Compound; Symmetry; System; Method; Result
Hf3CTe2; Immm; -; ML-GGA-PBEsol; room-temperature resistivity 41.7 uOhm cm
OsSe2; Pa-3; (100) surface; ML-r²SCAN; E_vac − EF 4.80 eV